Estimates, from a fitted model

# ML-estimated formation enthalpy [eV per atom]; ML-estimated fusion temperature [K]; ML-estimated modulus of elasticity [GPa]; ML-estimated thermal conductivity [W/(m K)]; ML-estimated volume modulus [gigapascals]
Cr2Ge15P7 | -0.10, 940, 119, 4.61, 75
Li2H2WO5 | -1.95, 790, 44.4, 2.21, 29.7
Ga0.1Y0.9FeO3 (gallium yttrium iron oxide) | -2.80, 1900, 212, 5.1, 182
LiS (lithium sulfide) | -1.14, 920, 49.6, 2.45, 31.8
Yb3B2 | -0.36, 1400, 66, 5.1, 59
S7H5 | -0.08, 290, 12.8, 1.92, 8.7
Si14H10 | 0.05, 620, 49.8, 11.5, 24.1
intermetallic Cr2Ga3 | -0.11, 1100, 143, 3.11, 105
TaSbH2SeO8 | -1.65, 950, 70, 1.65, 39.2
LiTe15 (lithium telluride) | -0.07, 630, 35.2, 2.12, 25.6
NiGeO3 | -1.72, 1900, 249, 9.7, 203
Sn0.9Cu0.1O2 | -1.86, 1800, 221, 20.0, 197
Ba2SrMg3H12 (barium strontium magnesium hydride) | -0.47, 1000, 69, 2.73, 38.8
Ce0.86Nd0.14O1.975 | -3.78, 2700, 211, 7.2, 195
intermetallic Cr4Pb | 0.19, 1500, 158, 5.3, 117
Cs4GeO4 | -1.87, 1000, 26.2, 0.66, 29.7
Er2WO6 (erbium tungsten oxide) | -3.28, 2300, 193, 2.82, 166
MgGe (magnesium germanide) | -0.21, 980, 77, 14.8, 54
CrSi0.9506Au0.0294 | -0.25, 1600, 295, 5.9, 167
Ba4LuO(BO3)3 | -3.21, 1800, 89, 1.72, 78
Cl2NdO2Sm | -3.47, 1700, 105, 2.25, 84
Y5Rh3 | -0.71, 1400, 51, 4.14, 78
intermetallic VPd | -0.20, 1800, 237, 36.2, 191
AgO2 (silver oxide) | 0.08, 880, 86, 13.6, 79
Zr2Hg2TePb2O11 | -1.89, 1400, 123, 1.02, 116
intermetallic Al3Pb4 | 0.05, 570, 51, 18.4, 45.9
CdGeS3 | -0.61, 1000, 48.2, 1.57, 37.2
LiNdF4 (lithium neodymium fluoride) | -4.04, 1100, 88, 4.09, 78
VZnAu2 | -0.14, 1300, 90, 15.3, 147
Dy4Si4SO16 | -3.35, 1900, 172, 4.34, 158
Mg2C (magnesium carbide) | -0.06, 1800, 196, 20.3, 98
TlAgS2 (thallium silver sulfide) | -0.19, 880, 37.3, 1.06, 45.5